Machine-learning estimates, not calculations

tetragonal SrTiO3, complex of substitutional magnesium on the titanium sublattice and substitutional zirconium on the strontium sublattice; estimated HSE06 (remark: shallow levels aren't counted); transition level above valence band (+2/0) 0.7 eV
bixbyite In2O3, beryllium at an indium site next to yttrium replacing an indium atom; ML-predicted HSE06 (remark: shallow levels aren't counted); ε(0/-1) − E_V 1.24 eV